Estimates, from a fitted model

ML-estimated melting point [K]:
In2Rh3Se2 | 1282
Cl5Se2 | 304
CaCl2I3Li3 | 816
Ca3Si5 | 1420
Sr2MnFeCo2Si3 | 1406
PdGa2 | 976
Hf5P4 | 2479
Y3Nb2Te6 | 1741
Bi4F13Rb | 896
LiSn2 | 669
potassium calcium fluoride (KCaF3) | 1409
molybdenum dinitride (MoN2) | 1893
Eu2O14Ta4Ti | 1949
CuGeS3 | 947
P-1 Br4WO | 508
Br4I4Sr3 | 813
I5LiSr2 | 816
Cd2Te | 863
BiCu2KSe3 | 926
AuNb | 1909
Co7Hf4Sn6 | 1659
Ga3V0.25P0.75O7 | 1563
AlH9C3 | 304
O6PrSr2Ta | 2589